Note: every value here is a machine-learned estimate of the named method's result; none was calculated or measured. Some random noise has been added.

The interstitial-to-cluster binding energy for Ge (Fd-3m) containing one Ta atom in an interstitial position attached to a monovacancy with four Mg substituted in its first shell (remark: all defects neutral), according to ML-HSE06, is about 2.74 eV.
The short answer is that the ML-HSE06 complex binding energy (sum of the two neutral formation energies minus that of the neutral pair) for a defect pair in SiGe, ordered as zinc blende (the real alloy is random) with interstitial Zn next to Sc at a site normally held by Si is about 2.9 eV.
Evaluating the pair binding strength (energy by which the neutral pair lies below its separate neutral constituents) for S at an interstitial site and an interstitial Sc atom side by side in SiGe (F-43m) with ML-HSE06 gives about 1.6 eV.
In the case of the 1NN complex of As substituting for Si with a single Au atom replacing Si in SiGe, ordered as zinc blende (the real alloy is random) (remark: all defects neutral), the pair binding energy from ML-HSE06 is about 0.9 eV.
The ML-HSE06 result for the pairing energy (isolated neutral defects minus neutral pair, positive if bound) of a single Ta atom replacing Si with the Pt interstitial as its nearest neighbour in Si is 2.9 eV.
Within ML-HSE06, the pair binding energy (energy of the isolated neutral defects minus that of the neutral pair) for the first-neighbour pair formed by Cl on the Ge sublattice and a single Hf interstitial in Ge comes to 2.5 eV.
